# Values estimated by a neural network for real and hypothetical materials

formula	symmetry	system	theory	remark	result
BeB4C2N2	Pnma	Si_{B}	ML-r2SCAN with HSE06 band edges	further charges may be stable	(+/0) donor level above the valence band 1.75 eV
Cu	Im-3m	dilute Sc solute	ML-DFT-r2SCAN	-	dissolution energy from the elemental solute 0.07 eV
Sr3Te2Se	P-3m1	-	ML-r2SCAN+rVV10	-	m_h 0.68 m_0
amorphous SiBON (25.9 at.% Si, 11.6 at.% B, 48.7 at.% O and 13.7 at.% N)	-	-	ML-r2SCAN with HSE06's shift	a learned potential made the glass; this method failed a lab check	estimated band gap energy by the Tauc method 5.71 eV
SrCa3Zn2As2P2	Cc	-	ML-r2SCAN+rVV10	-	K_0 56 GPa
largely disordered Sr3Nb in contact with amorphous ZrO2	-	-	ML-DFT-r2SCAN	a learned potential made the glass	unrelaxed interfacial separation energy per unit area 3.68 J/m²
Co7Cu3Ge7Au4	C2/m	-	ML-DFT-r2SCAN	-	enthalpy of formation 0.00 eV per atom
largely disordered AlPt in contact with amorphous Al2O3, interfacial oxygen 2 nm⁻²	-	-	ML-DFT-r2SCAN	a learned potential made the glass; this method failed a lab check	EWF 4.37 eV
Ni2CoO4	Fd-3m	-	ML-r2SCAN+U	-	enthalpy of formation -1.19 eV per atom
Cs2Li3H15S5O25	P63/mmc	-	ML-r2SCAN+U	-	m_h 16.8 m_0
NaBS2	I-42d	-	ML-DFT-HSE06	-	static relative permittivity 9.0
Li6Mn2ON2S(231) surface	P-1	-	ML-DFT-r2SCAN	-	surface energy σ 0.64 J/m²